Surrogate-model predictions

compound; method; remark; interfacial work of separation [J/m2]
film of Ru(10-10) (P63/mmc) on LaCu2(10-11) (P6/mmm); estimated r2SCAN+rVV10; -; 3.64
film of MgB2(10-11) (P6/mmm) on CoSn2(110) (I4/mcm); estimated r2SCAN+rVV10; -; 1.66
film of Ti3Al(0001) (P63/mmc) on Na(110) (Im-3m); estimated r2SCAN+rVV10; -; 1.33
film of Nb2GaC(0001) (P63/mmc) on W(111) (Im-3m); estimated r2SCAN+rVV10; -; 4.97
film of LaPd3(100) (Pm-3m) on WC(11-20) (P-6m2); estimated r2SCAN+rVV10; -; 3.61
film of Au(110) (Fm-3m) on SrZrO3(100) (Pm-3m); estimated r2SCAN+rVV10; this method failed a lab check: work of separation; 1.3
I4/m Nb5Se4(100) on Pbca HfO2(010); estimated r2SCAN+rVV10; this method failed a lab check: work of separation; 0.37
film of ZrN(100) (Fm-3m) on BaSiO3(001) (P212121); estimated r2SCAN+rVV10; this method failed a lab check: work of separation; 0.93